Machine-learning estimates, not calculations

Within ML-r2SCAN+rVV10, Pa-3 PdSb2(110) on Pm-3m ErMg(110) is found to have a work of separation W_sep of 2.76 J/m^2.
R-3m NaLuS2(10-14) with a P3221 SiO2(10-10) overlayer was studied in ML-r2SCAN+rVV10, where its work of separation W_sep equals 1.4 J/m^2.
P213 OsSi(110) with an Immm CsO(010) overlayer was studied in ML-r2SCAN+rVV10, where its work of separation W_sep equals 1.18 J/m^2.
P21/c La2SiO5(100) with a Pm-3m ZrRu(100) overlayer was studied in ML-r2SCAN+rVV10 (remark: this method failed a lab check: work of separation), where its work of separation W_sep equals 1.86 J/m^2.
Within ML-r2SCAN+rVV10, Pm-3m PrHg(111) on Pm-3m SrHg(111) is found to have a work of separation W_sep of 2.01 J/m^2.
Im-3m W(110) on Fm-3m NaH(100) was studied in ML-r2SCAN+rVV10 (remark: this method failed a lab check: work of separation), where its work of separation W_sep equals 0.87 J/m^2.
Within ML-r2SCAN+rVV10, P63mc MoN(10-11) with a Pbam Ru5Si3(010) overlayer is found to have a work of separation W_sep of 3.54 J/m^2.
Within ML-r2SCAN+rVV10, Cmcm NbB(010) on Fm-3m Cu(100) is found to have a work of separation W_sep of 3.72 J/m^2.
Pnma LaInO3(110) with a F-43m ZnSe(110) overlayer was studied in ML-r2SCAN+rVV10, where its work of separation W_sep equals 0.71 J/m^2.
Within ML-r2SCAN+rVV10, Fm-3m LiI(110) with a Pbcn W2C(101) overlayer (remark: this method failed a lab check: work of separation) is found to have a work of separation W_sep of 0.98 J/m^2.
Within ML-r2SCAN+rVV10, a Cu(001)/Al-terminated AlB2(0001) (aluminium diboride structure) stack (remark: this method has passed no lab check, and failed one on pairs that react) is found to have a work of separation W_sep of 3.42 J/m^2.
P4/mmm TiAl(001) with a Fm-3m Cu(110) overlayer was studied in ML-r2SCAN+rVV10, where its work of separation W_sep equals 4.09 J/m^2.
Within ML-r2SCAN+rVV10, P63/mmc NbSe2(0001) with a Cmcm BaPd(010) overlayer is found to have a work of separation W_sep of 1.43 J/m^2.
P-6m2 WC(10-11) with a Pm-3m SmRh(111) overlayer was studied in ML-r2SCAN+rVV10, where its work of separation W_sep equals 3.69 J/m^2.
Within ML-r2SCAN+rVV10, P-3m1 Ti2O(01-11) with a P-3m1 PtTe2(0001) overlayer is found to have a work of separation W_sep of 1.6 J/m^2.
P42/mnm RuO2(110) on F-43m ScNiSb(100) was studied in ML-r2SCAN+rVV10 (remark: this method failed a lab check: work of separation), where its work of separation W_sep equals 2.71 J/m^2.